Surrogate-model predictions

| formula | system | theory | remark | result |
|---|---|---|---|---|
| monoclinic HfO2 | nearest-neighbour pair of a single Co interstitial and the Al-on-Hf substitution | ML-estimated HSE06 | shallow levels aren't counted | ε(+3/+2) referenced to the valence band edge 0.14 eV |
| silicon | extra Cl atom between lattice sites and Pt at a site normally held by Si on neighbouring sites | estimated HSE06 | shallow levels aren't counted | thermodynamic charge transition level (+1/0) from the valence band 0.58 eV |